{"formula": "amorphous Y57Si43 oxynitride with 35% N", "xc": "ML-r²SCAN with HSE06's shift", "remark": "a learned potential made the glass; this method failed a lab check", "predicted Tauc gap energy ET [eV]": 4.3}
{"formula": "melt-quenched amorphous Nb₁₂Ge₂₁Se₅₇S₁₀", "xc": "ML-r²SCAN with HSE06's shift", "remark": "a learned potential made the glass; this method failed a lab check", "predicted Tauc gap energy ET [eV]": 1.6}
{"formula": "melt-quenched amorphous Sn₁₃Se₇₅S₁₂", "xc": "ML-r²SCAN with HSE06's shift", "remark": "a learned potential made the glass; this method failed a lab check", "predicted Tauc gap energy ET [eV]": 1.4}
{"formula": "AlZrHfOxNy glass (Al:Zr:Hf = 51:27:22, O:N = 88:12)", "xc": "ML-r²SCAN with HSE06's shift", "remark": "a learned potential made the glass; this method failed a lab check", "predicted Tauc gap energy ET [eV]": 4.4}
{"formula": "amorphous La89B8Al3 oxynitride with 13% N", "xc": "ML-r²SCAN with HSE06's shift", "remark": "a learned potential made the glass; this method failed a lab check", "predicted Tauc gap energy ET [eV]": 3.4}
{"formula": "amorphous Sc79La21 oxynitride with 43% N", "xc": "ML-r²SCAN with HSE06's shift", "remark": "a learned potential made the glass; this method failed a lab check", "predicted Tauc gap energy ET [eV]": 3.2}
{"formula": "melt-quenched amorphous Sb₃₃Te₁₅Se₅₂", "xc": "ML-r²SCAN with HSE06's shift", "remark": "a learned potential made the glass; this method failed a lab check", "predicted Tauc gap energy ET [eV]": 1.1}
{"formula": "melt-quenched amorphous 24.2Al₂O₃·42.2HfO₂·18.6SiO₂·14.9ZrO₂", "xc": "ML-r²SCAN with HSE06's shift", "remark": "a learned potential made the glass; this method failed a lab check", "predicted Tauc gap energy ET [eV]": 5.6}